Estimates, from a fitted model

Columns: ML-estimated C_11 [GPa]; ML-estimated Debye temperature [K]; ML-estimated energy of formation [eV per atom]; ML-estimated thermal conductivity [W/(m K)]; ML-estimated melting point [kelvins]
CaMnI4: 36.2 137 -1.31 1.10 894
SnF1.5H0.5: 35.8 197 -1.66 3.98 441
CoCsI3: 22.8 108 -0.94 0.59 791
hexagonal La2Sn (P63/mmc, #194): 79 197 -0.72 2.86 1814
Hf0.99Ti0.01: 181 244 -0.06 24.5 2401
AgMn: 116 266 0.02 46.7 1327
Sn0.76Al0.04Co6.32Mo0.88: 258 401 -0.01 13.0 1456
Cs2S3Sn: 27.9 138 -1.16 0.76 983